Every entry in this file is a machine-learned estimate of what the listed functional would return, not a calculated or measured result. Some random noise has been added.

Modelling an overlayer of Cu(111) on MoB2(10-14) with sulfur at a coverage of 0.17 ML at the buried interface (remark: this method has passed no lab check, and failed one on pairs that react) with ML-predicted r²SCAN+rVV10, one finds that the work of separation is 1.9 J m⁻².
The ML-predicted r²SCAN+rVV10 functional places the film-substrate work of separation (including relaxation, with the impurity remaining on the surface where it is more stable) for a film of Ir(001) on IrO2(101) with nitrogen at 10.9 atoms per nm² at the interface (remark: this method has passed no lab check, and failed one on pairs that react) at 1.1 J m⁻².
If you need the interfacial work of separation for the In(101)/VC(001) interface with magnesium at a dose of 7.0e14 cm^-2 (remark: not checked against measurements), ML-predicted DFT-r2SCAN gives 1.2 J m⁻².
Result for the Au(001)/baddeleyite-type HfO2(-111) stack with sulfur at an areal density of 10.3 nm^-2 between the layers (remark: this method failed a lab check: a work of adhesion's change between two substrates), ML-predicted r²SCAN+rVV10 level, relaxed adhesion energy (work per area to split the interface, minimized over which surface keeps the impurity): 0.6 J m⁻².
If you need the relaxed work of adhesion for CuPd(110)/rutile-type GeO2(110) with an amount of fluorine equivalent to 0.88 ML between film and substrate (remark: not checked against measurements), ML-predicted DFT-r2SCAN gives about 0.9 J m⁻².
Turning to Au(001) on ReB2(10-10) with 6.2e14 atoms/cm² of nitrogen trapped beneath the film (remark: this method has passed no lab check, and failed one on pairs that react), the ML-predicted r²SCAN+rVV10 work of separation (relaxed, with the impurity staying on whichever surface gives the lower energy) amounts to 1.96 J m⁻².
Going by ML-predicted r²SCAN+rVV10, the work of separation (relaxed separated slabs minus the joined interface, per unit area, with the impurity on its preferred side) for the interface between TiN(001) and TiB(210) containing aluminum at a dose of 8.9e14 cm^-2 (remark: this method has passed no lab check, and failed one on pairs that react) should be 1.4 J m⁻².
What does ML-predicted r²SCAN+rVV10 give for the film-substrate work of separation (including relaxation, with the impurity remaining on the surface where it is more stable) of the Pd(111)/RuO2(110) interface with titanium impurities at 1.3e15 cm⁻² (remark: this method has passed no lab check, and failed one on pairs that react)? 4.2 J m⁻².
If ML-predicted r²SCAN+rVV10 is used for the Cd(0001)/YTaO4(-111) interface with phosphorus at a dose of 6.5e14 cm^-2 (remark: this method failed a lab check: a work of adhesion's change between two substrates), the resulting impurity-modified work of separation is 0.5 J m⁻².
The ML-predicted DFT-r2SCAN data give the work of adhesion (energy per area to part the interface into relaxed surfaces, leaving the impurity where the energy is lower) for the Cr(110)-on-Pb-terminated PbTiO3(100) interface carrying oxygen at 4.1 atoms per nm² (remark: not checked against measurements) as 0.7 J m⁻².
If you need the work of separation (relaxed, with the impurity staying on whichever surface gives the lower energy) for a layer of Pt(111) on a substrate of SnO2(110) with a sheet density of 4.7e14 fluorine atoms per cm² sandwiched between them (remark: not checked against measurements), ML-predicted DFT-r2SCAN gives 1.6 J m⁻².
In ML-predicted DFT-r2SCAN, the film-substrate work of separation (including relaxation, with the impurity remaining on the surface where it is more stable) associated with Sn(100) in contact with HfSi(210) across an interface containing a sheet density of 3.8e14 hydrogen atoms per cm² (remark: not checked against measurements) is about 1.18 J m⁻².
Next is the Nb(110)/La2O3(0001) interface after the addition of phosphorus at an areal density of 5.3 nm^-2 (remark: not checked against measurements), where ML-predicted DFT-r2SCAN puts the work of separation at about 1.21 J m⁻².
For the CuAu(101)/Cu2O(111) interface after the addition of zirconium at 12.9 atoms per nm² (remark: not checked against measurements), the ML-predicted DFT-r2SCAN work of separation after relaxation is 2.70 J m⁻².
